Output of a DFT surrogate for known or invented materials:

| Compound | Space group | System | Theory | Result |
|---|---|---|---|---|
| Sc2Hf4C3S3 | Cmc2_1 | (3 1 0) face | ML-RPBE | RPBE adsorption energy of COOH -1.6 eV |
| Ge2MoRh2 | Pmm2 | (1 1 2) face | ML-r2SCAN meta-GGA | DFT-r2SCAN adsorption energy of atomic hydrogen -0.7 eV |
| Fe3Te4 | P6_3/m | (10-10) face | ML-r2SCAN meta-GGA | DFT-r2SCAN adsorption energy of atomic hydrogen -0.1 eV |
| Mg6TiSi6Ni4Sn | Immm | (0 0 1) face | ML-r2SCAN meta-GGA | DFT-r2SCAN adsorption energy of atomic hydrogen -0.1 eV |